Surrogate-model predictions

In2O3 (Ia-3), W_i [+4], bixbyite by estimated r2SCAN → hopping barrier for long-range diffusion 1.78 eV